Machine-learning estimates for real and hypothetical materials (not first-principles results):

| formula | symmetry | system | method | remark | transition level ε(1-/0) measured from the VBM [eV] |
|---|---|---|---|---|---|
| ordered ZnTe$_{1.5}$S$_{4.5}$ | C2/m | Br$_{\mathrm{S}}$ | ML-HSE06 hybrid DFT | further charges may be stable | 1.18 |
| BiMgO(AsO$_{4}$) | P$\bar{1}$ | V$_{\mathrm{As}}$ | ML-r²SCAN with HSE06 band edges | further charges may be stable | 2.27 |
| ordered GeTe$_{0.875}$Se$_{0.125}$ | R3m | Ga$_{\mathrm{Ge}}$ | ML-r²SCAN+rVV10 with HSE06 band edges | further charges may be stable | 0.03 |
| GeMoSe$_{5}$ | P2$_{1}$ | Mo$_{\mathrm{Ge}}$ | ML-HSE06 hybrid DFT | further charges may be stable | 1.19 |
| ordered Ba$_{0.75}$Sr$_{0.25}$Sb$_{6}$Pb$_{2}$ | P1 | V$_{\mathrm{Sb}}$ | ML-DD-RSH-CAM | further charges may be stable | 0.22 |
| CsSmSiS4 | P212121 | N on S's site | ML-r²SCAN+rVV10 with HSE06 band edges | further charges may be stable; 4f levels left out | 1.20 |
| RbLuGeSe$_{3}$ | P2$_{1}$/m | V$_{\mathrm{Lu}}$ | ML-HSE06 hybrid DFT | further charges may be stable | 0.28 |
| Al$_{2}$Te$_{3}$O$_{12}$ | Pbcn | N$_{\mathrm{Te}}$ | ML-r²SCAN with HSE06 band edges | further charges may be stable | 2.09 |